{"compound": "rhombohedral K6Cd4S9O19", "space_group": "No. 146", "system": "at 300 K", "method": "ML-r2SCAN", "lattice thermal conductivity without isotope scattering [W/mK]": 0.56}
{"compound": "orthorhombic LaBi2TaO7", "space_group": "No. 74", "system": "at 300 K", "method": "ML-r2SCAN", "lattice thermal conductivity without isotope scattering [W/mK]": 1.36}
{"compound": "Ba7Sn3Se18S10", "space_group": "P21/c", "system": "at 300 K", "method": "ML-r²SCAN+rVV10", "lattice thermal conductivity without isotope scattering [W/mK]": 0.56}
{"compound": "Rb2GaAlGe4", "space_group": "Pm", "system": "temperature: 300", "method": "ML-r2SCAN", "average LTC at 300 K excluding isotope scattering, from r2SCAN Boltzmann transport calculations [W/mK]": 1.82}
{"compound": "tetragonal Ti2Nb3Co4CuGe4Si", "space_group": "No. 119", "system": "temperature: 300", "method": "ML-r2SCAN", "average LTC at 300 K excluding isotope scattering, from r2SCAN Boltzmann transport calculations [W/mK]": 19.9}
{"compound": "rhombohedral Ca4PtO6", "space_group": "No. 167", "system": "at 300 K", "method": "ML-r2SCAN", "lattice thermal conductivity without isotope scattering [W/mK]": 3.7}
{"compound": "orthorhombic Cd4BeTe5", "space_group": "No. 44", "system": "at 300 K", "method": "ML-r2SCAN", "lattice thermal conductivity without isotope scattering [W/mK]": 3.8}
{"compound": "triclinic AgMg2InS4", "space_group": "No. 2", "system": "at 300 K", "method": "ML-r²SCAN+rVV10", "lattice thermal conductivity without isotope scattering [W/mK]": 1.50}